Neither calculated nor measured, every value below is a machine-learned model's estimate of what the named method would find. Some random noise has been added.

For reference, the estimated r2SCAN segregation energy (energy change on moving the dopant from inside the semiconductor to its most stable interface site) for an interface between PdIn (CsCl type) and SiGe(001) containing the Te_Si substitutional defect (remark: an idealized interface) is -1.5 eV.
Next is one Mn atom in an interstitial position where Zr5Ge3 meets SiGe(001) (remark: an idealized interface), where estimated r2SCAN puts the segregation energy (minimum dopant energy over interface sites minus its energy within the semiconductor) at -2.6 eV.
Density functional theory with estimated r2SCAN puts the bulk-to-interface transfer energy (dopant energy at the best interface site minus that in the semiconductor) for the Pd interstitial at the plane of contact between NiGe and Si(001) (remark: an idealized interface) at -1.6 eV.
Evaluating the dopant segregation energy (positive if the dopant prefers the semiconductor interior to every interface site) for an interstitial Ag atom in the interfacial region of amorphous Tb2O3/Si(001) (remark: an idealized interface; a learned potential made the glass) with estimated r2SCAN gives -1.15 eV.
Turning to the Pd/Si(111) heterointerface hosting one Nb atom in an interstitial position (remark: an idealized interface), the estimated r2SCAN interfacial dopant segregation energy amounts to about -1.97 eV.
For the dopant segregation energy of an interstitial Ru atom at the interface between Ir and Si(111) (remark: an idealized interface), estimated r2SCAN yields about -1.50 eV.
In the case of the YNi (relaxed from COD 2106095)/Si(001) heterointerface hosting the W interstitial (remark: an idealized interface), the segregation energy per atom (most stable interface position minus a position inside the semiconductor) from estimated r2SCAN is -2.4 eV.
Estimated r2SCAN puts the interfacial segregation energy (energy at the preferred interface site, taking the semiconductor interior as zero) for an extra H atom between lattice sites placed at the Nb3Au2 (relaxed from COD 1510447)-on-Ge(111) interface (remark: an idealized interface) at about -1.3 eV.
The value we adopt for the estimated r2SCAN segregation energy (best interface site versus semiconductor bulk, negative values favour pile-up) of the Pd5B2/Si(001) interface with the P-on-Si substitution (remark: an idealized interface) is -0.50 eV.
Applied to the Ti2AlC/SiGe(001) interface with Ga on a host lattice site (remark: an idealized interface), estimated r2SCAN gives the dopant segregation energy (positive if the dopant prefers the semiconductor interior to every interface site) as -1.1 eV.
The estimated r2SCAN functional places the interface segregation energy (referenced to the dopant inside the semiconductor, negative if the best interface site attracts it) for a single Pd interstitial at the interface between V3B2 and Si(001) (remark: an idealized interface) at -2.0 eV.
In estimated r2SCAN, the dopant segregation energy (positive if the dopant prefers the semiconductor interior to every interface site) associated with Ga occupying one Si site at the junction of alpha-FeSi2 and SiGe(001) (remark: an idealized interface) is -0.09 eV.
The minimum segregation energy (interface minus semiconductor interior, at the most favourable site) for one C atom in an interstitial position at the junction of RhIn and Si(001) (remark: an idealized interface), according to estimated r2SCAN, is -1.8 eV.
The estimated r2SCAN number for the segregation energy per atom (most stable interface position minus a position inside the semiconductor) of Li at an interstitial site at the buried interface of Mg-covered Si(110) (remark: an idealized interface) is -0.3 eV.
Within estimated r2SCAN, the segregation energy for an interstitial Ni atom at the interface that SiGe(001) forms with ScSi (remark: an idealized interface) comes to -1.92 eV.
